Machine-learning estimates, not calculations

P4/nmm CuMnAs(001) on I4/mmm In(110) by ML-estimated r²SCAN+rVV10 -> interface separation energy 2.07 J m-2
hexagonal Ti5Si3(10-10) on cubic C(100) by ML-estimated r²SCAN+rVV10 (remark: this method failed a lab check: work of separation) -> interface separation energy 4.83 J m-2
cubic antiperovskite Ca3PN(100) on cubic PbTe(100) by ML-estimated r²SCAN+rVV10 -> interface separation energy 1.08 J m-2
cubic CoSi2(110) on monoclinic Ni3Sn4(001) by ML-estimated r²SCAN+rVV10 -> interface separation energy 2.66 J m-2
CsCl-type NdCd(111) on rhombohedral Ni3C(11-23) by ML-estimated r²SCAN+rVV10 -> interface separation energy 3.39 J m-2
tetragonal LaOBr(001) on defect chalcopyrite ZnAl2Te4(100) by ML-estimated r²SCAN+rVV10 -> interface separation energy 0.15 J m-2
orthorhombic NbB(111) on hexagonal Zr(0001) by ML-estimated r²SCAN+rVV10 -> interface separation energy 4.55 J m-2
orthorhombic BaSiO3(001) on orthorhombic SiS2(100) by ML-estimated r²SCAN+rVV10 -> interface separation energy 0.2 J m-2
Fm-3m MgO(100) on Fm-3m Rb2Se(111) by ML-estimated r²SCAN+rVV10 -> interface separation energy 0.24 J m-2
P-6m2 ZrTe(10-11) on F-43m AlSb(110) by ML-estimated r²SCAN+rVV10 (remark: this method failed a lab check: work of separation) -> interface separation energy 1.43 J m-2
orthorhombic Y4C5(010) on cubic Ir(100) by ML-estimated r²SCAN+rVV10 -> interface separation energy 4.43 J m-2
Im-3m Na(111) on P63/mmc MoS2(0001) by ML-estimated r²SCAN+rVV10 (remark: this method failed a lab check: work of separation) -> interface separation energy 0.8 J m-2